* PbZn2CoF8 (I-4): ML-r²SCAN+U (remark: without LO-TO splitting) highest optical phonon frequency at Γ 489 cm-1